Estimates, from a fitted model

Table. ML-estimated electrical resistivity [μΩ·cm].
CsRe2O6 is 150
RbV2Ga4 is 120
ZrCuGe is 68
Ce0.85Sm0.15S is 190
Pr3MgC is 190
Co0.2Ni0.8Te1.77 (space group P-3m1) is 57
SmFe1.2Ni0.8Ge2 (space group I4/mmm) is 100
DySc is 90
Ca3Rh4Ge13 is 140
MnSi5 is 90
TmB2Os3 is 120